Ag(001)/MgCO3(10−14) / ML-r2SCAN+rVV10 with HSE06 band edges / φ_Bn 2.45 eV